These calculated values have been blurred a little, so none is exact.

For Al on Y's site next to a vacancy of Y in cubic Y2O3 (Ia-3), we find the approximate r²SCAN metastable (−2/−3) level relative to the valence band maximum to be 1.68 eV.
Next is a KNbₓSb₁₋ₓO₃ (x = 0.75)/lead titanate heterostructure, coherently strained to (001)-oriented PbTiO₃, where approximate dielectric-dependent hybrid+SOC puts the ΔE_v (KNb₀.₇₅Sb₀.₂₅O₃ relative to PbTiO₃) at about -1.27 eV.
In approximate r²SCAN, the upper bound on the 3D migration barrier associated with interstitial As diffusion in hexagonal La₂O₃ (P3̄m1, 1- charge state) (remark: The lowest form's or the saddle's largest moves, in the smaller cell and then in HSE06, add up to over 0.8 Å, so HSE06's value is less sure) is about 1.04 eV.
The short answer is that the approximate HSE interface segregation energy with respect to a bulk-like site in GaN for the fluorine interstitial at the interface between Al₀.₂₅Ga₀.₇₅N and the GaN(0001) substrate (2.85×10¹⁴ per cm²) is about -0.2 eV.
For monolayer antimonene on PtTe, the rigid work of separation at the approximate r²SCAN+rVV10 level of theory is about 0.11 J/m².
This section concerns a Ba₀.₇Zr₀.₃O₁.₃/gallium nitride gate stack (remark: a learned potential made the glass), whose ΔE_v (GaN relative to Ba₀.₇Zr₀.₃O₁.₃) in approximate r²SCAN with hybrid band edges is 0.54 eV.
The approximate PBE0 result for the (−1/−2) level relative to the valence band maximum of a Sr–F defect pair (Sr_Hf–F_O) in monoclinic HfO₂ (P2₁/c) (remark: at or just beyond a band edge in HSE06) is 5.83 eV.
The value we adopt for the approximate r²SCAN+rVV10 rigid work of separation of the titanium(101̄0)–monolayer tin selenide interface (remark: the sheet didn't stay whole) is about 2.26 J/m².
Applied to a vacancy–Si defect pair (V_Sc–Si_Sc) in C-type Sc₂O₃ (remark: the host may rearrange around Si_Sc–v_Sc(+2); the host may rearrange around Si_Sc–v_Sc(+1)), approximate r²SCAN gives the (+2/+1) level relative to the valence band maximum as 0.36 eV.
This section concerns the KPrS₂(101̄1) (R3̄m)/Cu₂SiSe₃(010) (Cc) heterojunction (remark: 4f levels left out), whose ΔE_v (KPrS₂ relative to Cu₂SiSe₃) in approximate r²SCAN+rVV10 with HSE06 band edges is -0.85 eV.
In the case of Y in Ni at 550 K, the E_seg at the most stable site from approximate r²SCAN is about -1.67 eV.
If approximate HSE is used for vanadium (V, which isn't a vacancy) on Si's site next to interstitial C in 4H-SiC (P63mc), the resulting binding energy for vanadium_Si× + Cᵢ× -> (vanadium_Si-Cᵢ)× (isolated defects minus complex) is 2.0 eV.
[approximate HSE] The (+3/+2) level relative to the valence band maximum for a S–S defect pair (S_C–S_C) in diamond (C) (remark: S_C–S_C(+3) may not be converged) is 0.0 eV.
The value we adopt for the approximate r²SCAN+rVV10 with HSE06 band edges ΔE_c (Ca₃BiN relative to HfO₂) of the Ca₃BiN(100) (Pm3̄m)/hafnium oxide (001) (Pbca) heterojunction is about -1.46 eV.
The ΔE_c (Si₀.₇₅Ge₀.₁₅₆₂₅Sn₀.₀₉₃₇₅ relative to Ge) that approximate HSE06+SOC assigns to a germanium/Si₀.₇₅Ge₀.₁₅₆₂₅Sn₀.₀₉₃₇₅ heterostructure, coherently strained to (001)-oriented Ge is -0.6 eV.
At the approximate HSE level, the (0/−1) level's depth below the conduction band minimum for Ti on Hf's site in HfSiO4 (I41/amd) is about 3.26 eV.
With the approximate r²SCAN functional, the barrier to migration in the [0 0 1] direction for interstitial La diffusion in β-Si₃N₄ (P6₃/m, 3+ charge state) works out to 0.5 eV.
